Crystal  Functional  Remark  n-type barrier height [eV]
monolayer MoTe$_2$/Ag(110)  ML-r2SCAN+rVV10 with HSE06 band edges  this method failed a lab check  0.40